Estimates for ideal, clean interfaces

ML-r2SCAN+rVV10 gives a CuPd(110) coating on Ti-terminated 211 MAX-structured Ti2GaC(0001) (remark: this method has passed no lab check, and failed one on pairs that react) an interfacial work of separation of 4.7 J/m^2.
ML-r2SCAN+rVV10 gives thallium bromide (100) deposited on zirconium germanate (001) an interfacial work of separation of 0.2 J/m^2.
ML-r2SCAN+rVV10 predicts that FeAl3Si2(100) deposited on V3B4(001) has an interfacial work of separation of 4 J/m^2.
ML-r2SCAN+rVV10 predicts that Ti3B4(001) deposited on vanadium phosphide (10-10) has an interfacial work of separation of 3.1 J/m^2.
ML-r2SCAN+rVV10 predicts that P63/mmc Re(0001) on Ibam Ba2ZnAs2(010) (remark: this method failed a lab check: work of separation) has an interfacial work of separation of 1.4 J/m^2.
ML-r2SCAN+rVV10 gives La2BiO2(103) deposited on NbRu(111) an interfacial work of separation of 2.4 J/m^2.
ML-r2SCAN+rVV10 predicts that TmIn3(100) deposited on diyttrium carbide (0001) has an interfacial work of separation of 2.5 J/m^2.
ML-r2SCAN+rVV10 gives tungsten mononitride (10-10) deposited on SiGe(110) (remark: this method failed a lab check: work of separation) an interfacial work of separation of 1.2 J/m^2.
ML-r2SCAN+rVV10 gives α-W(110) deposited on potassium lanthanum sulfide (0001) (remark: this method failed a lab check: work of separation) an interfacial work of separation of 0.3 J/m^2.
ML-r2SCAN+rVV10 gives osmium(10-10) deposited on magnesium(0001) an interfacial work of separation of 3.5 J/m^2.
ML-r2SCAN+rVV10 gives molybdenum diboride (10-14) deposited on YPt3(111) an interfacial work of separation of 3.5 J/m^2.
ML-r2SCAN+rVV10 gives a silver(111) coating on Si-terminated W5Si3-structured pentamolybdenum trisilicide (110) (remark: this method has passed no lab check, and failed one on pairs that react) an interfacial work of separation of 2 J/m^2.
ML-r2SCAN+rVV10 gives titanium dioxide (112) [I4_1/amd] deposited on rhombohedral lanthanum aluminate (01-12) an interfacial work of separation of 2 J/m^2.
ML-r2SCAN+rVV10 predicts that germanium(100) deposited on ErAuSn(110) has an interfacial work of separation of 2 J/m^2.
ML-r2SCAN+rVV10 gives perovskite calcium stannate (001) deposited on tetragonal barium titanate (110) an interfacial work of separation of 2.9 J/m^2.
ML-r2SCAN+rVV10 gives PmPo(100) deposited on lead sulfide (100) (remark: this method failed a lab check: work of separation) an interfacial work of separation of 0.8 J/m^2.
ML-r2SCAN+rVV10 gives cesium(110) deposited on barium hexafluorostannate (11-20) (remark: this method failed a lab check: work of separation) an interfacial work of separation of 0.8 J/m^2.
ML-r2SCAN+rVV10 predicts that P4mm BaTiO3(110) on P21/c Ca3WO6(10-1) has an interfacial work of separation of 2.3 J/m^2.
ML-r2SCAN+rVV10 gives tantalum hemicarbide (0001) deposited on cesium sulfide (100) (remark: this method failed a lab check: work of separation) an interfacial work of separation of 0.6 J/m^2.
ML-r2SCAN+rVV10 gives Y3Ge5(010) deposited on zinc diarsenide (100) (remark: this method failed a lab check: work of separation) an interfacial work of separation of 1.1 J/m^2.
ML-r2SCAN+rVV10 predicts that Mn2Au(001) deposited on Pd5B2(201) has an interfacial work of separation of 3.3 J/m^2.
ML-r2SCAN+rVV10 predicts that nickel antimonide (10-10) deposited on silver thiophosphate (010) (remark: this method failed a lab check: work of separation) has an interfacial work of separation of 0.5 J/m^2.
ML-r2SCAN+rVV10 predicts that Zr2Se(010) deposited on NiMnSb(111) has an interfacial work of separation of 2.7 J/m^2.
ML-r2SCAN+rVV10 gives potassium trisulfide (100) deposited on lutetium niobate (110) an interfacial work of separation of 0.7 J/m^2.
ML-r2SCAN+rVV10 predicts that scandium monosulfide (100) deposited on SrPd2(100) has an interfacial work of separation of 1.5 J/m^2.
ML-r2SCAN+rVV10 predicts that ThRh3(110) deposited on vanadium nitride (100) has an interfacial work of separation of 3 J/m^2.
ML-r2SCAN+rVV10 gives Mo3Te4(01-12) deposited on PdGa(110) an interfacial work of separation of 1.2 J/m^2.
ML-r2SCAN+rVV10 gives Ir(001) on TaC(001) (rock salt structure) (remark: this method has passed no lab check, and failed one on pairs that react) an interfacial work of separation of 4.2 J/m^2.
ML-r2SCAN+rVV10 gives tin monosulfide (100) deposited on erbium oxyselenide (0001) an interfacial work of separation of 0.4 J/m^2.
ML-r2SCAN+rVV10 predicts that P63/mmc Ru(10-10) on Fm-3m HfC(100) has an interfacial work of separation of 3.6 J/m^2.
ML-r2SCAN+rVV10 predicts that TbZn(100) deposited on BaCu2S2(101) (remark: this method failed a lab check: work of separation) has an interfacial work of separation of 2.5 J/m^2.
ML-r2SCAN+rVV10 gives molybdenum(110) deposited on SiGe(110) (remark: this method failed a lab check: work of separation) an interfacial work of separation of 3.7 J/m^2.